Properties predicted by machine learning (not calculations)

ML-DFT (r2SCAN) gives monoclinic BiIrSbO$_6$ (No. 5) a hole effective mass m$_p$* of 2.13 m_0.
ML-r2SCAN+rVV10 predicts that orthorhombic K$_2$Bi$_2$Ti$_3$O$_{10}$ (No. 41) has a hole effective mass m$_p$* of 4.0 m_0.
ML-r2SCAN+rVV10 gives orthorhombic Ag$_3$TaSe$_2$O$_2$ (No. 35) a hole effective mass m$_p$* of 0.79 m_0.
ML-r2SCAN+rVV10 gives orthorhombic Li$_2$HfTeO$_6$ (No. 34) a hole effective mass m$_p$* of 3.22 m_0.
ML-DFT (r2SCAN) predicts that AgCrCSe2S2 (Imm2) has a hole effective mass m$_p$* of 0.98 m_0.
ML-r2SCAN+rVV10 predicts that Na2Ca2(C2O4)3·2H2O (P21/c) has a hole effective mass m$_p$* of 11.1 m_0.
ML-DFT (r2SCAN) predicts that LiCeBe2H8 (P-3) has a hole effective mass m$_p$* of 20.5 m_0.
ML-r2SCAN+rVV10 gives Cu2PuF8 (C2/m) a hole effective mass m$_p$* of 8.4 m_0.
ML-r2SCAN+U predicts that monoclinic K$_2$NiV$_4$O$_{12}$ (No. 9) has a hole effective mass m$_p$* of 10.2 m_0.
ML-r2SCAN+rVV10 gives triclinic S$_{30}$H$_{46}$ (No. 2) a hole effective mass m$_p$* of 9.6 m_0.
ML-DFT (r2SCAN) predicts that orthorhombic KLiThO$_3$ (No. 40) has a hole effective mass m$_p$* of 2.92 m_0.
ML-DFT (r2SCAN) predicts that monoclinic Ca$_2$MgO$_3$ (No. 11) has a hole effective mass m$_p$* of 1.80 m_0.